ML-r2SCAN with HSE06 band edges predicts that SiGe(110) contacted by VNi<sub>2</sub>Ga (remark: this method failed a lab check) has an electron barrier of 0.6 eV.
ML-HSE predicts that Cs<sub>2</sub>Ba<sub>3</sub>I<sub>8</sub> in P2<sub>1</sub> has a predicted band gap of 4.8 eV.
ML-r²SCAN gives ZrPdIn<sub>2</sub> in Cmcm a predicted band gap of 0.0 eV.
an ML model of a learned potential gives non-crystalline Ge<sub>17</sub>Si<sub>11</sub>Sb<sub>21</sub>Se<sub>51</sub> (at.%) a density of 4.5 g/cm³.